Estimates, from a fitted model

compound | ML-estimated heat of formation [eV per atom]
GaClO -1.89
Pd16O7 -0.31
K3Rb6Er3Pd2Cl22 -2.13
ZrSc2CuSbIr -0.83
BiSbO3 -1.36
CaAlCFO4 -2.96
CsK2I3O9 -1.05
thallic chloride (TlCl3) -0.82
Fe0.25Al0.75N0.91 -1.30
SrPt -0.76
Rb2SeBr6 -1.03
CoSbF8 -2.21
CeMoO4 -2.93
IEu3O4 -3.14
lutetium tribromide (LuBr3) (R-3) -2.12
Cs2BaGd2Fe2O8 -2.61
Yb7Sn2 -0.48
SbGe -0.02
FePdSi6 -0.24
YGe2 -0.66
Al2CrCo -0.34
CsK2EuP2Cl15 -1.60
La2CdIrO6 -2.46
Cs2AgWF6 -2.53
FeI3 -0.30
MgMn2 0.00
SeSiTe4 -0.13
Mn0.75Fe2.25N1.95 -0.27
Mo0.2W1.8C -0.06
CsLi3(H2N)4 -0.43
PPt -0.57
YCu3 -0.21